Machine-learning estimates, not calculations

theta-Al2O3, single Be interstitial with one N atom in an interstitial position as its nearest neighbour / ML-predicted HSE06 / fixed-charge binding energy (q = +3) -0.99 eV
4H-SiC, single S atom replacing C adjacent to the Be interstitial / ML-HSE06 / binding energy evaluated at the valence band's top -1.9 eV